Output of a DFT surrogate for materials that may not exist:

According to ML-r2SCAN with HSE06's shift, amorphous Ga39Si4Se57 (remark: a learned potential made the glass; this method failed a lab check) has an estimated Tauc optical gap of 1.79 eV.
At the ML-r2SCAN with HSE06's shift level, non-crystalline Hf15La12.6Al10.1Zr2.8O39.3N20.2 (remark: a learned potential made the glass; this method failed a lab check) shows an estimated Tauc optical gap of 3.64 eV.
According to ML-r2SCAN with HSE06's shift, non-crystalline silver-tellurium-sulfur (28 at.% Ag, 32 at.% Te and 40 at.% S) (remark: a learned potential made the glass; this method failed a lab check) has an estimated Tauc optical gap of 0.56 eV.
According to ML-r2SCAN with HSE06's shift, non-crystalline Ga12.8Hf12.4Sn10.3O64.5 (remark: a learned potential made the glass; this method failed a lab check) has an estimated Tauc optical gap of 3.66 eV.
At the ML-r2SCAN with HSE06's shift level, amorphous Hf72W15Ba13 oxide (remark: a learned potential made the glass; this method failed a lab check) shows an estimated Tauc optical gap of 4.37 eV.
According to ML-r2SCAN with HSE06's shift, non-crystalline gallium-germanium-tellurium-sulfur (23 at.% Ga, 49 at.% Ge, 4 at.% Te and 24 at.% S) (remark: a learned potential made the glass; this method failed a lab check) has an estimated Tauc optical gap of 0.76 eV.
According to ML-r2SCAN with HSE06's shift, non-crystalline Si19.2Al14.5Y2.5O63.8 (remark: a learned potential made the glass; this method failed a lab check) has an estimated Tauc optical gap of 6.47 eV.
At the ML-r2SCAN with HSE06's shift level, non-crystalline Ta18.6La11.2Si2.2O67.9 (remark: a learned potential made the glass; this method failed a lab check) shows an estimated Tauc optical gap of 4.99 eV.
At the ML-r2SCAN with HSE06's shift level, non-crystalline tungsten(VI) oxide (remark: a learned potential made the glass; this method failed a lab check) shows an estimated Tauc optical gap of 3.90 eV.
At the ML-r2SCAN with HSE06's shift level, non-crystalline B17.6Si13.1Ga6.7O62.6 (remark: a learned potential made the glass; this method failed a lab check) shows an estimated Tauc optical gap of 6.06 eV.
At the ML-r2SCAN with HSE06's shift level, amorphous Ga38Si33W17Sn12 oxide (remark: a learned potential made the glass; this method failed a lab check) shows an estimated Tauc optical gap of 4.36 eV.
According to ML-r2SCAN with HSE06's shift, non-crystalline Hf16.2Si15.5La2O66.3 (remark: a learned potential made the glass; this method failed a lab check) has an estimated Tauc optical gap of 5.99 eV.